# Neural-network predictions for real and hypothetical materials (not calculations)

When the InGaP (75% In)/AlP heterojunction, strained to GaAs (001) is calculated with ML-HSE06 + spin-orbit coupling (remark: this method failed a lab check), the hole barrier from the first layer into the second is 0.5 eV. When the In0.625Al0.375As0.6875Sb0.3125/AlSb heterojunction, strained to GaSb (001) is calculated with ML-HSE06 + spin-orbit coupling (remark: this method failed a lab check), the hole barrier from the first layer into the second is -0.1 eV. We ran ML-HSE06 + spin-orbit coupling on the InGaN (6.25% In)/CdZnO (18.75% Cd) heterojunction, strained to Mg0.375Zn0.625O (0001) (remark: this method failed a lab check) and found that its hole barrier from the first layer into the second is -0.1 eV. When Ge0.90625Sn0.09375/Si0.5Ge0.5 on GaAs(001) is calculated with ML-HSE06 + spin-orbit coupling (remark: this method failed a lab check), the hole barrier from the first layer into the second is 0.6 eV.